Estimated by a model fitted to DFT

crystal  functional  remark  work of separation W$_{sep}$ [J/m²]
Fm-3m BaSe(100) on I41/a CaZnF4(001)  ML-estimated r2SCAN+rVV10  -  0.56
tetragonal Fe$_{2}$B(001) on hexagonal TaGe$_{2}$(10-10)  ML-estimated r2SCAN+rVV10  -  3.64
cubic Pt(111) on orthorhombic BiNbO$_{4}$(010)  ML-estimated r2SCAN+rVV10  this method failed a lab check: work of separation  0.79
Ce(111) on HfO2(100) (polar orthorhombic hafnia structure)  ML-estimated r2SCAN+rVV10  this method failed a lab check: a work of adhesion's change between two substrates  2.05